Learned estimates of DFT results for possibly hypothetical materials:

Formula & Space group & System & Theory & Remark & Result \\
\hline
Na$_{3}$VO$_{2}$(SO$_{4}$)$_{2}$ & #4 & - & ML-r2SCAN & - & shear modulus 16.2 GPa \\
amorphous Ge$_{48}$Se$_{42}$S$_{10}$ & - & - & ML-r2SCAN with HSE06's shift & a learned potential made the glass; this method failed a lab check & predicted Tauc gap 0.94 eV \\
NbGa$_{3}$ on a β-Ga$_{2}$O$_{3}$ (010) substrate & - & - & ML-r2SCAN & - & interface energy 1.56 J/m² \\
ThAs$_{2}$O$_{7}$ & #2 & - & ML-r2SCAN & - & predicted band gap 4.89 eV \\
KIn(NO$_{3}$)$_{2}$ & #148 & - & ML-HSE06 & - & predicted band gap 4.79 eV \\
AuSiNS & #15 & v$_{N}$ migration, ion charge: -3, path: the easiest & ML-HSE06 on a learned potential's paths & - & migration barrier 1.75 eV \\
Mo$_{2}$N on a Ge (100) substrate & - & - & ML-r2SCAN with HSE06 band edges & this method failed a lab check & electron barrier 0.63 eV \\
ZnGaAsS & R3m & Li on Zn's site & ML-DD-RSH-CAM & further charges may be stable & transition level above valence band (0/-1) 0.04 eV \\